| Compound | Space group | System | Functional | Remark | Result |
|---|---|---|---|---|---|
| junction between β-Ga$_2$O$_3$ and β-In$_{0.5}$Al$_{1.5}$O$_3$, coherently strained to (001)-oriented β-AlIn$_{0.25}$Ga$_{0.75}$O$_3$ | - | - | an ML model of a dielectric-dependent hybrid + SOC | this method failed a lab check | electron barrier from the first layer into the second 0.79 eV |
| BaLaAuTe2Se | Cmcm | K on Ba's site | ML-r2SCAN+rVV10 with HSE06 band edges | further charges may be stable | transition level above valence band (0/-1) 0.01 eV |
| RbSc(AsO4)F | Pna21 | (120) surface, from the bulk band edges | ML-r2SCAN | - | ionization potential 7.26 eV |
| glassy SiAlHfLaO$_x$N$_y$ (Si:Al:Hf:La = 53:19:16:12, O:N = 54:46) | - | - | ML-r2SCAN+rVV10 | a learned potential made the glass | Young's modulus 140 GPa |
| Ga$_2$Cu$_2$TeS$_3$ | C2 | Sb substituting for S, in the growth environment that most promotes this defect | ML-r2SCAN with HSE06 band edges | further charges may be stable | formation energy with Fermi level in mid gap 1.06 eV |
| C12H12Cl4N2O4 | C2/c | - | ML-r2SCAN+rVV10 | - | hole mass 7.7 m_e |
| CuAu(101)/YVO$_4$(110) | - | - | ML-r2SCAN+rVV10 | this method failed a lab check | work of separation 0.61 J/m² |
| ReLi$_3$O$_4$ | P2/c | (11$\bar{1}$)-oriented surface | ML-r2SCAN+U | - | ionization potential 3.68 eV |
| SrCdHf2O6 | Pmc2_1 | - | ML-DD-RSH-CAM with spin-orbit coupling | - | estimated band gap 5.89 eV |
| Pu$_2$MgSe$_4$ | Pm | - | ML-r2SCAN+rVV10 | - | hole mass 1.86 m_e |
| Ba$_5$Se$_4$S | Immm | Mg substituting for Ba, in the growth environment that most promotes this defect | ML-r2SCAN+rVV10 with HSE06 band edges | further charges may be stable | formation energy with Fermi level in mid gap 1.06 eV |
| Th$_2$NaB$_3$N$_6$ | C2/c | (10$\bar{1}$)-oriented surface, from the bulk band edges | ML-r2SCAN | - | ionization potential 4.19 eV |
| Al$_6$N | Pmma | (301)-oriented surface | ML-r2SCAN | - | surface energy 0.95 J/m2 |
| VZn2Ag4Pt4 | P-6m2 | - | ML-r2SCAN | - | bulk modulus 154 GPa |
| Fd$\bar{3}$m Fe$_3$O$_4$(100) contact on P6$_3$mc AlN(11$\bar{2}$0) | - | - | ML-r2SCAN+rVV10 with HSE06 band edges | this method failed a lab check | electron barrier 3.03 eV |
| Mo$_2$Sc$_2$MnO$_{12}$ | Pbcn | - | ML-r2SCAN | - | hole mass 12.4 m_e |